Rough figures, taken from calculations and perturbed at random

Co in P63/mmc, Co-site Ti with an adjacent Co vacancy, hcp by approximate r2SCAN → hopping barrier for long-range diffusion (in all three dimensions) 0.63 eV